Within ML-r2SCAN meta-GGA, intermetallic TaRu6Ga (#12) is found to have a ρλ figure of merit along the worst transport axis of 18 ×10⁻¹⁶ Ω m². Within ML-r2SCAN meta-GGA, La2TiCu (Amm2) is found to have a ρλ figure of merit along the worst transport axis of 36 ×10⁻¹⁶ Ω m². Within ML-r2SCAN meta-GGA, SrSc4Pd5 (P4/mmm) is found to have a ρλ figure of merit along the worst transport axis of 29 ×10⁻¹⁶ Ω m². Within ML-r2SCAN meta-GGA, SrNiIr2Ga2 (P-3m1) is found to have a ρλ figure of merit along the worst transport axis of 69 ×10⁻¹⁶ Ω m².